Properties predicted by machine learning for known or invented materials (not calculations).

Q: What does ML-DFT (r2SCAN) give for Ti2Re7Si2P8Se8 (space group P21/c)?
A: The predicted electronic band gap is 0.10 eV.

Q: What does ML-r²SCAN+U give for NaCuAg2F6 (sodium copper silver fluoride) (space group No. 148)?
A: The predicted electronic band gap is 0.73 eV.

Task: estimate the ML-r²SCAN+rVV10 result for C8H16CuIN2 (space group No. 20).
Answer: predicted electronic band gap 3.19 eV

Q: What does ML-DFT (r2SCAN) give for K2Sm2IrO7 (space group R-3c) (remark: 4f levels left out)?
A: The predicted electronic band gap is 0.99 eV.